1L SnO contacted by Al(110) by ML-r2SCAN+rVV10 with HSE06 band edges (remark: this method failed a lab check) -> electron barrier 1.63 eV
monolayer MoSi2N4 on Fe(100) by ML-r2SCAN+rVV10 with HSE06 band edges (remark: this method failed a lab check) -> electron barrier -0.09 eV
monolayer GeS on NiAl(110) by ML-r2SCAN+rVV10 with HSE06 band edges (remark: this method failed a lab check) -> electron barrier 1.15 eV
monolayer GaS on Mo(110) by ML-r2SCAN+rVV10 with HSE06 band edges (remark: this method failed a lab check) -> electron barrier 0.82 eV
1L Sb2Te3 contacted by Sb(0001) by ML-r2SCAN+rVV10 with HSE06 band edges (remark: this method failed a lab check) -> electron barrier -0.22 eV
monolayer α-In2Se3 (octahedral In down) on Au(100) by ML-r2SCAN+rVV10 with HSE06 band edges (remark: this method failed a lab check) -> electron barrier -0.44 eV
monolayer phosphorene on Ti(0001) by ML-r2SCAN+rVV10 with HSE06 band edges (remark: this method failed a lab check) -> electron barrier 0.84 eV
1L WSSe (S side down) contacted by Mg(10-10) by ML-r2SCAN+rVV10 with HSE06 band edges (remark: this method failed a lab check) -> electron barrier 0.30 eV
1L HfSe2 contacted by NbSe2 by ML-r2SCAN+rVV10 with HSE06 band edges (remark: this method failed a lab check) -> electron barrier 0.88 eV
1L TiS3 contacted by AuIn2(111) by ML-r2SCAN+rVV10 with HSE06 band edges (remark: this method failed a lab check) -> electron barrier 0.17 eV
1L TiS3 contacted by Os(10-10) by ML-r2SCAN+rVV10 with HSE06 band edges (remark: this method failed a lab check) -> electron barrier 0.08 eV
1L PdS2 contacted by Bi(0001) by ML-r2SCAN+rVV10 with HSE06 band edges (remark: this method failed a lab check) -> electron barrier 0.43 eV
1L GaTe contacted by Tl(0001) by ML-r2SCAN+rVV10 with HSE06 band edges (remark: this method failed a lab check) -> electron barrier 0.34 eV
1L WSi2N4 contacted by Sn(101) by ML-r2SCAN+rVV10 with HSE06 band edges (remark: this method failed a lab check) -> electron barrier 1.09 eV
1L PtSe2 contacted by In(101) by ML-r2SCAN+rVV10 with HSE06 band edges (remark: this method failed a lab check) -> electron barrier 0.62 eV
monolayer SnS on Ir(100) by ML-r2SCAN+rVV10 with HSE06 band edges (remark: this method failed a lab check) -> electron barrier 0.80 eV